Estimated by a model fitted to DFT

β-Ga2O3 in C2/m, sulfur substituting for oxygen next to interstitial iron; ML-HSE06 (remark: shallow levels aren't counted); transition level above valence band (+1/0): 3.73 eV
zinc-blende ZnS, Fe on Zn's site next to interstitial Mn; surrogate HSE06 (remark: shallow levels aren't counted); (+2/+1) level measured from the valence band maximum: 0.97 eV
zinc-blende ZnSe, I_Se-V_Se pair; ML-predicted HSE06; binding energy (positive if they attract) (I_Se(+1) + v_Se(0) → I_Se–v_Se(+1)): 0.28 eV
zinc-blende GaAs in F-43m, Li_i interstitial beside Si at a Ga site; ML-predicted HSE06; binding energy (positive if they attract) (Fermi level at mid-gap): -0.38 eV
hafnon, HfSiO4, Fe_Si-Re_Hf pair; ML-estimated HSE06; energy released by the reaction Fe_Si(-2) + Re_Hf(-1) → Fe_Si–Re_Hf(-3): 0.23 eV
diamond-cubic Ge in Fd-3m, Co_Ge-Sb_Ge pair; ML-HSE06; pair binding energy for a Fermi level at mid-gap: 0.47 eV
α-quartz SiO2 in P3221, substitutional N on the O site and an interstitial O atom on neighbouring sites; ML-HSE06; binding energy (positive if they attract) (N_O(+1) + O_i(0) → N_O–O_i(+1)): 2.53 eV
monoclinic HfO2, Cu on Hf's site next to interstitial Cu; ML-estimated HSE06; binding energy with the Fermi level at the host's own trapped hole's level: 0.37 eV
rhombohedral LaAlO3, 1NN complex of Nb substituting for Al with Sn at a site normally held by Al; ML-HSE06; complex binding energy for total charge +2: -0.06 eV
wurtzite AlN in P63mc, Sr_Al-Ni_i pair; ML-predicted HSE06 (remark: shallow levels aren't counted); 0/-1 transition level relative to the CBM (downward): 2.33 eV
cubic Sc2O3 in Ia-3, Ag_Sc-V_O complex; surrogate HSE06; binding energy (positive if they attract) (Ag_Sc(-2) + v_O(+2) → Ag_Sc–v_O(0)): 2.01 eV
C in Fd-3m, N on C's site next to interstitial vanadium (V, which isn't a vacancy); ML-estimated HSE06; Eb (N_C[+] + vanadiumᵢ[+] -> (N_C-vanadiumᵢ)[2+], energy cost of separating the pair): 0.6 eV
wurtzite gallium nitride, complex of an interstitial vanadium atom and a Nb-on-Ga substitution; ML-HSE06; complex binding energy for Fermi energy at mid-gap (isolated defects minus complex): -0.68 eV
monoclinic ZrO2, Ba_Zr substitution next to an extra, interstitial fluorine atom; ML-predicted HSE06; E_B (neutral): 1.53 eV
silicon, nearest-neighbor pair of a chromium atom at an interstitial site and tellurium replacing a silicon atom; surrogate HSE06 (remark: shallow levels aren't counted); transition level below conduction band (+1/0): 0.04 eV
bixbyite In2O3, N_O with a neighbouring V_O [+3]; ML-predicted HSE06; energy barrier for diffusion (excluding formation): 1.58 eV